{"compound": "H₂ZnF₄", "space_group": "I4/mmm", "method": "ML-DFT-r2SCAN", "ΣI_IR [km/mol]": 5646}